C$_{2}$H$_{9}$N$_{4}$O$_{4}$P (#9) by ML-r²SCAN -> static dielectric constant ε$_{0}$ 4.3
NbSe$_{3}$ (001)/cubic ZnS (100) interface by ML-r²SCAN+rVV10 with HSE06 band edges (remark: this method failed a lab check) -> n-type SBH 2.3 eV
CoTa$_{2}$As (#11) by ML-r²SCAN -> shear modulus G 106 GPa
PbIn$_{2}$Na$_{2}$S$_{6}$ (#9) by ML-r²SCAN -> K$_{0}$ 27 GPa